These calculated values have been blurred a little, so none is exact

approximate HSE06 gives Sr on Hf's site next to Sr on Hf's site in HfO2 (Pca21) a transition level below conduction band (-2/-4) of 4.68 eV.
approximate HSE06 predicts that the vacancy-vacancy pair (V_W–V_W) in 2H-tungsten diselenide (remark: the host may rearrange around v_W–v_W(-1)) has a transition level above valence band (-1/-2) of 1.26 eV.
approximate HSE06 gives the F-S pair (F_i–S_Ge) in diamond-cubic germanium a binding energy (positive if they attract) (S_Ge(0) + F_i(-1) → S_Ge–F_i(-1)) of 0.42 eV.
approximate HSE06 predicts that the Y-C pair (Y_Zr–C_O) in HZO (Pc) (ordered mixed crystal) has a binding energy (positive if they attract) (Fermi level at the conduction band's bottom) of -0.98 eV.
approximate r2SCAN gives Au migration by the interstitial mechanism in SnO (P4/nmm) (tetragonal, charge +1) a migration barrier (within the (0 0 1) plane) of 0.43 eV.
approximate r2SCAN gives Ar migration by the interstitial mechanism in SiO2 (P3221) (α-quartz, charge 0) a migration barrier (along [0 0 1]) of 0.28 eV.
approximate r2SCAN gives Ti interstitial migration in monoclinic zirconia (+4 charge state) a migration barrier (along [1 0 1]) of 2.4 eV.
approximate HSE06 gives the N-C pair (N_i–C_i) in c-silicon a binding energy (positive if they attract) (Fermi level at the valence band's top) of 2.72 eV.
approximate HSE06 gives the vacancy-Si pair (V_Al–Si_Al) in wurtzite aluminum nitride (remark: v_Al can rearrange into a lower defect) a binding energy (positive if they attract) (Si_Al(+1) + v_Al(-3) → Si_Al–v_Al(-2)) of 1.71 eV.
approximate HSE06 gives Ga on Si's site next to Ge on Si's site in 4H-SiC (P63mc) a binding energy (positive if they attract) (Ga_Si(0) + Ge_Si(0) → Ga_Si–Ge_Si(0)) of 0.16 eV.
approximate r2SCAN gives B interstitial migration in hexagonal lanthanum oxide (-1 charge state, unpaired electrons: 2) (remark: If the spin changes on the way, to 0 unpaired electrons, the barrier in r2SCAN could be as low as 1.32 eV; If the spin changes on the way, to 0 unpaired electrons, the barrier in HSE06 could be as low as 1.39 eV) a migration barrier (within the (0 0 1) plane) of 1.18 eV.
approximate HSE06 predicts that the Si-Mg pair (Si_As–Mg_Ga) in ZB gallium arsenide has a binding energy (positive if they attract) (Mg_Ga(-1) + Si_As(-1) + 2 h⁺ → Mg_Ga–Si_As(0)) of -0.05 eV.